# Estimates from a network trained on simulations for materials that may not exist (not calculations)

With ML-r2SCAN+rVV10, we obtain for LiI (100) on an YScO3 (001) substrate (remark: this method failed a lab check) a separation work of 0.89 J/m².
Calculations on the a-SiO2/a-HfO2 heterostructure with a ternary oxide interlayer of 75 cation% Sm and 25 cation% Bi with ML-r²SCAN (remark: a learned potential made the glass; this method failed a lab check; the HfO2 is largely crystalline) yield a threshold voltage shift of -0.601 V.